Machine-learning estimates:

SbO(PO₄) [P2₁2₁2₁]
functional: ML-r²SCAN shifted to the HSE06 gap
refractive index at 589 nm: 1.70

Mn3Ni12Cu [P4/mmm]
functional: ML-r2SCAN
E_coh (SOC): 4.43 eV atom⁻¹

strontium yttrium phosphide Sr₃Y₂P₄ [Cmcm]
functional: ML-r2SCAN
cohesive energy: 4.44 eV atom⁻¹

intermetallic ZrRuAl₅ [I4̄3m]
functional: ML-r2SCAN
C44: 71.5 GPa

In₀.₈₇₅Ga₀.₁₂₅P/MgS₀.₃₁₂₅Se₀.₆₈₇₅ heterojunction grown on GaSb(110)
functional: ML-HSE06 + spin-orbit coupling
estimated energy gap of In₀.₈₇₅Ga₀.₁₂₅P: 0.67 eV

Sr₆Cd₄Si₅W₁₅O₅₀ [P6₃/m]
functional: ML-r2SCAN
density-of-states mass md* for holes: 8.2 mₑ

intermetallic Y₂PdAuAl₄ [Amm2]
functional: ML-r2SCAN
volume-normalised absorption cross-section of a small spherical particle in water over 700–1350 nm: 4.29 μm²/μm³

intermetallic Ba₅Pd₂Ag [I4/mcm]
functional: ML-r2SCAN
L* value: 74.9